Estimates from a network trained on simulations for known or invented materials.

ML-r2SCAN meta-GGA run on O2Pr2Se (Pnma, no. 62), temperature: 300 finished: mean lattice thermal conductivity with one isotope of each element at 300 K by the Boltzmann equation in r2SCAN = 4.4 W/(m K)
ML-r2SCAN meta-GGA run on CuHgO2 (R-3m, no. 166), at 300 K finished: isotopically pure lattice thermal conductivity = 13.2 W/(m K)
ML-r2SCAN meta-GGA run on Cs2I4Nd2S6SeTe (P21/m, no. 11), temperature: 300 finished: mean lattice thermal conductivity with one isotope of each element at 300 K by the Boltzmann equation in r2SCAN = 0.302 W/(m K)
ML-r²SCAN+rVV10 run on PuBr3-type Cl3Dy, at 300 K finished: isotopically pure lattice thermal conductivity = 3.4 W/(m K)
ML-r2SCAN meta-GGA run on Sr2Er4Zn3SeO10 (Fd-3m) finished: mean lattice thermal conductivity with one isotope of each element at 300 K by the Boltzmann equation in r2SCAN = 4.4 W/(m K)
ML-r²SCAN+rVV10 run on ordered In0.5Ga0.5S (R3m, no. 160), temperature: 300 finished: mean lattice thermal conductivity with one isotope of each element at 300 K by the Boltzmann equation in r2SCAN = 15.6 W/(m K)
ML-r2SCAN meta-GGA run on BaTi(PO4)2 (C2/m), at 300 K finished: isotopically pure lattice thermal conductivity = 2.13 W/(m K)
ML-r2SCAN meta-GGA run on CCd2F2N2 (P-3m1, no. 164), at 300 K finished: isotopically pure lattice thermal conductivity = 3.19 W/(m K)
ML-r²SCAN+rVV10 run on Ag2BeZrSe4 (I-42m) finished: mean lattice thermal conductivity with one isotope of each element at 300 K by the Boltzmann equation in r2SCAN = 0.71 W/(m K)
ML-r²SCAN+rVV10 run on YB3O6 (P42212), at 300 K finished: isotopically pure lattice thermal conductivity = 5.5 W/(m K)
ML-r2SCAN meta-GGA run on CaSb3O4Br3 (I4mm), at 300 K finished: isotopically pure lattice thermal conductivity = 2.23 W/(m K)
ML-r2SCAN meta-GGA run on BaCaMgTeO6 (F-43m), at 300 K finished: isotopically pure lattice thermal conductivity = 2.45 W/(m K)
ML-r²SCAN+U run on LiBaCoF6 (P21/c), at 300 K finished: isotopically pure lattice thermal conductivity = 1.19 W/(m K)
ML-r²SCAN+rVV10 run on NaMg8Al5Si4O24 (P31) finished: mean lattice thermal conductivity with one isotope of each element at 300 K by the Boltzmann equation in r2SCAN = 6.7 W/(m K)
ML-r2SCAN meta-GGA run on NaO2Sb (C2/c, no. 15), at 300 K finished: isotopically pure lattice thermal conductivity = 3.05 W/(m K)
ML-r²SCAN+rVV10 run on Ca6Ni4Si5Te20 (C2/m, no. 12) finished: mean lattice thermal conductivity with one isotope of each element at 300 K by the Boltzmann equation in r2SCAN = 0.62 W/(m K)